Rough figures, taken from calculations and perturbed at random.

The predicted pair binding energy for neutral defects (positive means attraction) for a substitutional fluorine impurity at the oxygen site adjacent to a substitutional magnesium impurity at the scandium site in cubic O₃Sc₂ (Ia-3, No. 206), using approximate hybrid DFT (HSE06), is 4.9 eV.
Property: pair binding energy for neutral defects (positive means attraction); system: N on O's site next to O on N's site in Si2N2O (Cmc21); approximate hybrid DFT (HSE06) value: 3.5 eV.
[approximate hybrid DFT (HSE06)] The pair binding energy for neutral defects (positive means attraction) for a substitutional aluminum impurity at the lanthanum site adjacent to a substitutional aluminum impurity at the lanthanum site in A-La₂O₃ is about 0.08 eV.
The pair binding energy for neutral defects (positive means attraction) that approximate hybrid DFT (HSE06) assigns to a substitutional nitrogen impurity at the sulfur site adjacent to the hydrogen interstitial in tungstenite (S₂W) (P6₃/mmc, No. 194) is about 3.3 eV.
The table lists the approximate hybrid DFT (HSE06) pair binding energy for neutral defects (positive means attraction) for a tungsten divacancy in 2H-S₂W as 2.64 eV.
For reference, the approximate hybrid DFT (HSE06) pair binding energy for neutral defects (positive means attraction) for Al on Zr's site next to Ti on Hf's site in HfZrO4 (Pc, an ordered alloy) is about 0.10 eV.
At the approximate hybrid DFT (HSE06) level, the pair binding energy for neutral defects (positive means attraction) for a substitutional fluorine impurity at the oxygen site adjacent to a substitutional gallium impurity at the indium site in c-In₂O₃ is about 0.36 eV.
The pair binding energy for neutral defects (positive means attraction) for a substitutional boron impurity at the silicon site adjacent to a vacancy on the germanium sublattice in zinc-blende Si₀.₅Ge₀.₅ (F-43m, No. 216, an ordered alloy) (remark: B_Si–v_Ge(0) can rearrange into a lower defect; B_Si(-1) can rearrange into a lower defect; v_Ge(0) can rearrange into a lower defect), according to approximate hybrid DFT (HSE06), is 0.6 eV.
Our approximate hybrid DFT (HSE06) estimate of the pair binding energy for neutral defects (positive means attraction) for a substitutional gallium impurity at the magnesium site adjacent to a vacancy on the magnesium sublattice in MgO (magnesium oxide) is 5.7 eV.
The pair binding energy for neutral defects (positive means attraction) for a substitutional arsenic atom adjacent to a substitutional silicon atom in Ge, according to approximate hybrid DFT (HSE06), is about -0.13 eV.
Density functional theory with approximate hybrid DFT (HSE06) puts the pair binding energy for neutral defects (positive means attraction) for a substitutional arsenic impurity at the silicon site adjacent to a substitutional gallium impurity at the silicon site in 4H-CSi at about 2.91 eV.
For a system consisting of a substitutional yttrium impurity at the zirconium site adjacent to a vacancy on the oxygen sublattice in monoclinic O₂Zr, the approximate hybrid DFT (HSE06) pair binding energy for neutral defects (positive means attraction) is 3.67 eV.
The pair binding energy for neutral defects (positive means attraction) that approximate hybrid DFT (HSE06) assigns to a gallium–oxygen divacancy in InGaZnO₄ (indium gallium zinc oxide) (P2/m, No. 10, an ordered alloy) (remark: the host may rearrange around v_Ga(0); v_Ga can rearrange into a lower defect) is 4.10 eV.
Using approximate hybrid DFT (HSE06), we find that the pair binding energy for neutral defects (positive means attraction) for a substitutional beryllium impurity at the boron site adjacent to a substitutional carbon impurity at the arsenic site in cubic AsB (remark: Be_B–C_As(0) may not be converged) is about 0.44 eV.
